Within ML-r2SCAN with hybrid band edges, the Si0.8Y0.2O1.9/4H-SiC insulator-semiconductor interface (remark: a learned potential made the glass; this method failed a lab check) is found to have an electron barrier of 2.4 eV.
Within ML-r2SCAN, Cu2Au5 (space group #139) is found to have a plasma frequency of 7.9 eV.
CaMnO(SeO3) (space group R-3) was studied in ML-HSE06, where its electronic permittivity equals 3.2.
Pt2Cu4Ga (space group #217) was studied in ML-r2SCAN, where its predicted band gap equals 0.0 eV.
melt-quenched amorphous hafnium strontium aluminum oxynitride (Sr/(Hf+Sr+Al) = 0.17, Al/(Hf+Sr+Al) = 0.16, N/(N+O) = 0.5) was studied in ML-r2SCAN+rVV10 (remark: a learned potential made the glass), where its Young's modulus equals 130 GPa.
MoGaGe (space group #148) was studied in ML-r2SCAN, where its predicted band gap equals 0.0 eV.
Within ML-r2SCAN+rVV10 with HSE06 band edges, dysprosium replacing rubidium (Dy(Rb)) in RbH (space group #225) (remark: further charges may be stable; 4f levels left out) is found to have a transition level above valence band (+1/0) of 3.4 eV.
Within ML-HSE06, TlGa2TePb2F15 (space group #157) is found to have a predicted band gap of 3.7 eV.
Within ML-HSE06 with spin–orbit coupling, Si0.28125Ge0.71875/ZnSe on Si(110) (remark: this method failed a lab check) is found to have an electron barrier from the first layer into the second of 0.1 eV.
Within ML-r2SCAN, the Y3Ga/HfO2 interface, with 2 O/nm² at the interface (remark: a learned potential made the glass) is found to have a unrelaxed work of separation of 3.9 J/m².
BaCo3CuBiO10 (space group #76) was studied in ML-r2SCAN+U, where its shear modulus equals 61 GPa.
AgAuV2O6 (space group #63) was studied in ML-r2SCAN+U and HSE06, where its electronic permittivity equals 4.6.
Within ML-r2SCAN, CaPuO3 (space group #14) is found to have a shear modulus of 58 GPa.
KPt12Co3 (space group #150) was studied in ML-r2SCAN, where its bulk modulus equals 168 GPa.
Within ML-r2SCAN, Y2MnSbO7 (space group #12) is found to have a shear modulus of 87 GPa.
Sb(0001) in contact with CuAl2-structured Ni2B(112) was studied in ML-r2SCAN+rVV10 (remark: this method failed a lab check), where its work of separation equals 1.8 J/m².
Within ML-HSE06, Al3Si2H3O8 (space group #62) is found to have a predicted band gap of 6.9 eV.
Within ML-r2SCAN+rVV10, Cmcm HfSi2(010) on Pnma GeS(001) (remark: this method failed a lab check) is found to have a work of separation of 1.7 J/m².
Within ML-r2SCAN, BaY3Sc16Cu20 (310) (space group #123) is found to have a surface energy of 1.3 J/m².
Rh7Cr (space group #166) was studied in ML-r2SCAN, where its bulk modulus equals 262 GPa.
Sr0.5Pb0.5HfO3/BaSnO3 on KNbO3(001) was studied in an ML model of a dielectric-dependent hybrid with spin–orbit coupling (remark: this method failed a lab check), where its hole barrier from the first layer into the second equals 1.4 eV.
single-layer ZrNCl supported on NiTe2 was studied in ML-r2SCAN+rVV10 with HSE06 band edges (remark: this method failed a lab check), where its electron barrier equals 0.2 eV.
Sr4BiO7 (space group #4) was studied in ML-r2SCAN+rVV10, where its shear modulus equals 42 GPa.
Within ML-r2SCAN, Zr4PbC3 (0001) (space group #166) is found to have a surface energy of 1.5 J/m².